Tl2PaSe3 (C2/m)
functional: ML-r2SCAN+rVV10
energy of formation: -1.07 eV/atom

Sn2AlSbS2 (Pnma)
functional: ML-HSE06
energy of formation: -0.50 eV/atom

Fe12H12Br12 (R-3c)
functional: ML-r2SCAN+rVV10
energy of formation: -0.30 eV/atom

triclinic intermetallic Pd₇PtCu₄ (P-1, triclinic)
functional: ML-r2SCAN
energy of formation: -0.07 eV/atom

trigonal Mg₂BeZnHg₄Te₈ (P312, trigonal)
functional: ML-r2SCAN+rVV10
energy of formation: -0.42 eV/atom

tetragonal Ba₁₄Fe₈Sb₂Pd₇O₄₈ (I4/mmm, tetragonal)
functional: ML-r2SCAN+U
energy of formation: -1.96 eV/atom

cubic intermetallic Ca₂TlIn (Fm-3m, cubic)
functional: ML-r2SCAN
energy of formation: -0.55 eV/atom

hexagonal intermetallic Ta₅W₅Mo₂ (P6/mmm, hexagonal)
functional: ML-r2SCAN
energy of formation: -0.08 eV/atom